{"formula": "amorphous S0.45Sb0.37Ge0.1Ga0.08", "xc": "ML-r2SCAN+D3", "remark": "a learned potential made the glass", "formation energy [eV/atom]": -0.23}
{"formula": "amorphous Si0.39Mg0.24Al0.22La0.15Ox", "xc": "ML-r2SCAN", "remark": "a learned potential made the glass", "formation energy [eV/atom]": -3.12}
{"formula": "amorphous Te0.44Se0.25As0.16Ge0.15", "xc": "ML-r2SCAN+D3", "remark": "a learned potential made the glass", "formation energy [eV/atom]": 0.02}
{"formula": "amorphous S0.72As0.22Sn0.06", "xc": "ML-r2SCAN+D3", "remark": "a learned potential made the glass", "formation energy [eV/atom]": -0.05}
{"formula": "amorphous Sr0.64Si0.34La0.02Ox", "xc": "ML-r2SCAN", "remark": "a learned potential made the glass", "formation energy [eV/atom]": -3.18}
{"formula": "amorphous Se0.73As0.22Ge0.05", "xc": "ML-r2SCAN+D3", "remark": "a learned potential made the glass", "formation energy [eV/atom]": -0.02}
{"formula": "amorphous Se0.85Si0.06Ge0.05As0.04", "xc": "ML-r2SCAN+D3", "remark": "a learned potential made the glass", "formation energy [eV/atom]": -0.05}
{"formula": "amorphous Se0.39S0.32Ge0.23Sb0.06", "xc": "ML-r2SCAN+D3", "remark": "a learned potential made the glass", "formation energy [eV/atom]": -0.18}
{"formula": "amorphous Te0.61Ge0.27Se0.12", "xc": "ML-r2SCAN+D3", "remark": "a learned potential made the glass", "formation energy [eV/atom]": 0.03}
{"formula": "amorphous Ge22Sb15Se34Te29", "xc": "ML-r2SCAN+D3", "remark": "a learned potential made the glass", "formation energy [eV/atom]": -0.08}
{"formula": "amorphous Te0.51As0.35Ge0.08Ga0.06", "xc": "ML-r2SCAN+D3", "remark": "a learned potential made the glass", "formation energy [eV/atom]": 0.05}
{"formula": "amorphous indium yttrium oxynitride (In0.88Y0.12O0.947N0.368)", "xc": "ML-r2SCAN", "remark": "a learned potential made the glass", "formation energy [eV/atom]": -1.57}
{"formula": "amorphous Si0.52Ti0.32La0.16Ox", "xc": "ML-r2SCAN", "remark": "a learned potential made the glass", "formation energy [eV/atom]": -3.10}
{"formula": "amorphous Al0.81Si0.11Sc0.08Ox", "xc": "ML-r2SCAN", "remark": "a learned potential made the glass", "formation energy [eV/atom]": -3.15}
{"formula": "amorphous Si0.58Sr0.3Al0.12Ox", "xc": "ML-r2SCAN", "remark": "a learned potential made the glass", "formation energy [eV/atom]": -3.10}
{"formula": "amorphous Se0.53Sb0.21Si0.18S0.08", "xc": "ML-r2SCAN+D3", "remark": "a learned potential made the glass", "formation energy [eV/atom]": -0.32}
{"formula": "amorphous Si66La28Mg6 oxynitride with 28% N", "xc": "ML-r2SCAN", "remark": "a learned potential made the glass", "formation energy [eV/atom]": -2.60}
{"formula": "amorphous silicon aluminum oxynitride (Si0.69Al0.31O1.001N0.563)", "xc": "ML-r2SCAN", "remark": "a learned potential made the glass", "formation energy [eV/atom]": -2.21}
{"formula": "amorphous silicon lanthanum oxynitride (Si0.76La0.24O1.367N0.342)", "xc": "ML-r2SCAN", "remark": "a learned potential made the glass", "formation energy [eV/atom]": -2.69}
{"formula": "amorphous Ga0.64Si0.27La0.09Ox", "xc": "ML-r2SCAN", "remark": "a learned potential made the glass", "formation energy [eV/atom]": -2.61}
{"formula": "amorphous aluminum tantalum oxynitride (Al0.65Ta0.35O1.278N0.382)", "xc": "ML-r2SCAN", "remark": "a learned potential made the glass", "formation energy [eV/atom]": -2.55}
{"formula": "amorphous Si0.71Ta0.21Sr0.08Ox", "xc": "ML-r2SCAN", "remark": "a learned potential made the glass", "formation energy [eV/atom]": -2.96}
{"formula": "amorphous Te0.4S0.32Ge0.16Sb0.12", "xc": "ML-r2SCAN+D3", "remark": "a learned potential made the glass", "formation energy [eV/atom]": -0.09}
{"formula": "amorphous S0.7As0.18P0.08Ga0.04", "xc": "ML-r2SCAN+D3", "remark": "a learned potential made the glass", "formation energy [eV/atom]": -0.13}
{"formula": "amorphous Al0.73Si0.11La0.11Y0.05Ox", "xc": "ML-r2SCAN", "remark": "a learned potential made the glass", "formation energy [eV/atom]": -3.22}
{"formula": "amorphous As0.45Se0.3Ga0.18Te0.07", "xc": "ML-r2SCAN+D3", "remark": "a learned potential made the glass", "formation energy [eV/atom]": -0.16}
{"formula": "amorphous Te0.53Se0.29Ga0.18", "xc": "ML-r2SCAN+D3", "remark": "a learned potential made the glass", "formation energy [eV/atom]": -0.16}
{"formula": "amorphous Al0.57Y0.22Si0.21Ox", "xc": "ML-r2SCAN", "remark": "a learned potential made the glass", "formation energy [eV/atom]": -3.24}
{"formula": "amorphous Ta0.45Hf0.34Si0.21Ox", "xc": "ML-r2SCAN", "remark": "a learned potential made the glass", "formation energy [eV/atom]": -3.01}
{"formula": "amorphous Te0.62Ga0.21Sb0.17", "xc": "ML-r2SCAN+D3", "remark": "a learned potential made the glass", "formation energy [eV/atom]": -0.14}
{"formula": "amorphous Te0.41Ge0.32Se0.27", "xc": "ML-r2SCAN+D3", "remark": "a learned potential made the glass", "formation energy [eV/atom]": -0.03}
{"formula": "amorphous Se0.66Ge0.19Sb0.15", "xc": "ML-r2SCAN+D3", "remark": "a learned potential made the glass", "formation energy [eV/atom]": -0.18}